Surrogate-model predictions

1. MgO in Fm-3m, fluorine atom at an interstitial site next to interstitial nitrogen: estimated HSE06 (remark: shallow levels aren't counted) -1/-2 level below the conduction band minimum 2.91 eV
2. α-quartz SiO2, Y_Si-Si_i pair: surrogate HSE06 (remark: shallow levels aren't counted) location of ε(+1/-1) above the valence band edge 5.61 eV
3. monoclinic Ga2O3, Mg-on-Ga substitution and Sb on the Ga sublattice on neighbouring sites: ML-estimated HSE06 binding energy (attraction positive) for Mg_Ga(-1) + Sb_Ga(0) → Mg_Ga–Sb_Ga(-1) 0.1 eV
4. CuAu-I ordered InGaAs2, complex of the As vacancy and a Na_i interstitial, an ordered alloy: surrogate HSE06 association energy for v_As(+1) + Na_i(+1) → v_As–Na_i(+2) 0.04 eV
5. 4H-SiC, nearest-neighbor pair of an extra, interstitial chromium atom and bromine substituting for carbon: ML-estimated HSE06 (remark: shallow levels aren't counted) charge transition level (+3/+2) below the conduction band minimum 1.89 eV
6. ZnTe, interstitial Cu atom in charge state 0, zinc-blende: ML-estimated r2SCAN rate-limiting migration barrier 0.3 eV
7. wurtzite ZnO, Ge_Zn–V_Zn complex carrying total charge 0: ML-estimated r2SCAN diffusion barrier 1.72 eV
8. diamond cubic Si in Fd-3m, In_Si-Zn_Si pair: ML-predicted HSE06 neutral binding energy 1.47 eV